Estimates, from a fitted model

Columns: ML-estimated band gap [electron volts]; ML-estimated Debye temperature [K]; ML-estimated atomic volume [Å³]
Ir3Ag2Rb7Cl21 1.26, 149, 27
Eu2N3CBr (Cmmm, no. 65) 2.11, 259, 17.8
Al5BaKO9 5.84, 493, 13.8
CuTb2CsSe4 1.57, 210, 27
AgGaGeHgS4 2.14, 233, 22
PrSm2.92Ca0.08O6 4.78, 375, 15.4
Mn4Nd8Sr5O21 2.76, 375, 14.6
HgCs2Ge3Se8 2.17, 145, 31
HgYCsS3 3.17, 187, 28
NaH4C4IO5 3.69, 248, 12.7
ZnRbN 1.27, 280, 19.5
Ge0.61Sn0.39S 1.37, 244, 22
Tl2Te0.9Re0.1I6 1.44, 101, 40
Hg0.4Fe0.6S 0.96, 215, 21
SnS3 1.96, 239, 23
EuRb2GeS4 2.39, 196, 29